Approximate values: calculated results with some random noise added.

Using approximate r2SCAN with HSE06 band edges, we find that the φBn for GdB6 on In2AsP(001) (remark: this method failed its lab check; 4f levels left out) is -0.4 eV.
Question: For substitutional Bi on the Ge site at the GaAs/Ge(001) interface (1.55×10¹⁴ atoms/cm²), what is the interface segregation energy E_seg with respect to bulk Ge in approximate HSE06 hybrid DFT? Answer: about 0.0 eV.
If you need the segregation energy normalized by the number of defects for a Σ = 3 (112) boundary in copper with oxygen occupying interstice 3 (2-fold cell), approximate r2SCAN (VASP, on a learned potential's structure, cutoff ev: 450, mesh ang: 40) gives about -0.76 eV.
Approximate HSE06 (VASP, unrelaxed) predicts the E_seg (bulk → site) for In for Ge in the film (site 17, with 5 Ti, 1 Ge and 3 Si as neighbours) at a contact of amorphous Ti0.50(Si,Ge)0.50 on Si0.5Ge0.5, wide sample 3 to be about -0.1 eV.
In approximate r2SCAN meta-GGA, the metastable (1-/0) acceptor level above the valence band associated with a vacancy of O next to a vacancy of O in HfO2 (Pca21) is about 4.44 eV.
For the (6-/4-) transition level above the valence band of the lithium–boron complex (Li_Be–B_Be) in bromellite (beryllium monoxide) (remark: some electrons of B_Be–Li_Be(-4) may be the host's own; B_Be–Li_Be(-4) may not be converged; B_Be–Li_Be(-6) can rearrange into a lower defect; some electrons of B_Be–Li_Be(-6) may be the host's own; B_Be–Li_Be(-6) may not be converged), approximate PBE0 yields 10.12 eV.
System: the Ge-on-Ga substitutional defect at the interface of InAs on (001)-oriented GaSb (1.33×10¹⁴ atoms/cm²); functional: approximate HSE06 hybrid DFT; site energy when replacing gallium in the second atomic layer of GaSb, with the main interface site taken as zero: about 0.0 eV.
Applied to vacancy-assisted diffusion of substitutional silicon on germanium sites in diamond-cubic germanium (q = -2, unpaired electrons: 2) (remark: The lowest form has the vacancy as far from the guest as the definition allows, so they may repel, and be kept together only by the definition; At the lowest form or the saddle a carrier is only weakly bound, and spreads over much of the supercell; If the spin changes on the way, to 0 unpaired electrons, the barrier in r2SCAN could be as low as 0.39 eV; If the spin changes on the way, to 0 unpaired electrons, the barrier in HSE06 could be as low as 0.41 eV), approximate HSE06 hybrid DFT gives the E_mig for 3D diffusion as 0.6 eV.
Note on the Ga₀.₆₈₇₅In₀.₃₁₂₅Sb/AlSb heterojunction, (001) orientation, at the in-plane lattice constant of InAs: valence-band offset (first layer minus the second layer) with approximate HSE06 + spin-orbit coupling is 0.72 eV.
The approximate r2SCAN meta-GGA value of the grain boundary segregation energy for the lowest-energy site for W alloyed with Co (T = 900 K) is about -1.65 eV.
Based on approximate HSE06 hybrid DFT, the pairing energy (isolated defects minus complex) for neutral pair from neutral constituents for the hydrogen–arsenic complex (Hᵢ–As_N) in wurtzite gallium mononitride (P6₃mc, no. 186) is estimated at 0.2 eV.
